## amorphous germanium-tellurium-selenium (11 at.% Ge, 44 at.% Te and 45 at.% Se)
ML-r2SCAN+rVV10 results
remark: a learned potential made the glass
energy of formation: 0.00 eV atom⁻¹

## β-Al1.25Ga0.75O3/β-Al0.75Ga1.25O3 on β-Al0.5In0.5GaO3(−201)
an ML model of a dielectric-dependent hybrid + spin-orbit coupling results
remark: this method failed a lab check
valence band offset of β-Al₁.₂₅Ga₀.₇₅O₃ with respect to β-Al₀.₇₅Ga₁.₂₅O₃: -0.16 eV

## rhombohedral MoNiF₆ (R-3)
ML-r2SCAN+U results
remark: without LO-TO splitting
highest Γ-point phonon frequency: 633 1/cm

## Si0.62Mg0.33Ti0.05O1.05N0.41 glass
ML-HSE results
remark: a learned potential made the glass
estimated Eg including tail states: 3.63 eV

## Na3AlGa2Si3O12 (P-1), (212) surface
ML-r²SCAN results
IP: 6.21 eV

## triclinic Ti₂HfCaO₇ (P-1)
ML-HSE results
electronic dielectric constant: 4.55

## monoclinic VZnO₃F (P2₁/m), Al_{Zn} defect
ML-HSE results
remark: further charges may be stable
(0/+) CTL above the VBM: 2.93 eV

## Rh2Ge4O9 (P-3c1), (01-12) surface
ML-r2SCAN+rVV10 results
IP: 5.27 eV